a-Ti0.7Si0.3O2/4H-SiC was studied in ML-r2SCAN with hybrid band edges (remark: a learned potential made the glass; this method failed a lab check), where its conduction band offset (insulator minus the semiconductor) equals 0.19 eV.
a-SiTiO4/Si was studied in ML-r2SCAN with hybrid band edges (remark: a learned potential made the glass; this method failed a lab check), where its conduction band offset (insulator minus the semiconductor) equals 0.88 eV.
Within ML-r2SCAN with hybrid band edges, amorphous Ga0.6Sr0.4O1.3 on GaSb (remark: a learned potential made the glass; this method failed a lab check) is found to have a conduction band offset (insulator minus the semiconductor) of 1.03 eV.
amorphous Mg0.6B0.4O1.2 on 4H-SiC was studied in ML-r2SCAN with hybrid band edges (remark: a learned potential made the glass; this method failed a lab check), where its conduction band offset (insulator minus the semiconductor) equals 1.21 eV.
Within ML-r2SCAN with hybrid band edges, a-Zn0.6Zr0.4O0.85N0.37/GaN (remark: a learned potential made the glass; this method failed a lab check) is found to have a conduction band offset (insulator minus the semiconductor) of 0.37 eV.
Within ML-r2SCAN with hybrid band edges, amorphous Ca2Sc2O5 on 4H-SiC (remark: a learned potential made the glass; this method failed a lab check) is found to have a conduction band offset (insulator minus the semiconductor) of 0.09 eV.
a-Hf0.7Si0.3O2/Si was studied in ML-r2SCAN with hybrid band edges (remark: a learned potential made the glass; this method failed a lab check), where its conduction band offset (insulator minus the semiconductor) equals 1.76 eV.
a-La0.7Dy0.3O1.5/1L-WSe2 was studied in ML-r2SCAN with hybrid band edges (remark: a learned potential made the glass; this method failed a lab check; 4f levels left out), where its conduction band offset (insulator minus the semiconductor) equals 3.00 eV.
Within ML-r2SCAN with hybrid band edges, a-Y2O3/Ga2AsSb (remark: a learned potential made the glass; this method failed a lab check) is found to have a conduction band offset (insulator minus the semiconductor) of 2.16 eV.
a-LuO1.09N0.27/GaN was studied in ML-r2SCAN with hybrid band edges (remark: a learned potential made the glass; this method failed a lab check), where its conduction band offset (insulator minus the semiconductor) equals 0.99 eV.
amorphous Al0.5Ti0.5O1.5N0.17 on 4H-SiC was studied in ML-r2SCAN with hybrid band edges (remark: a learned potential made the glass; this method failed a lab check), where its conduction band offset (insulator minus the semiconductor) equals -0.22 eV.
Within ML-r2SCAN with hybrid band edges, a-Nb2Zr2O9/1L-MoS2 (remark: a learned potential made the glass; this method failed a lab check) is found to have a conduction band offset (insulator minus the semiconductor) of 0.89 eV.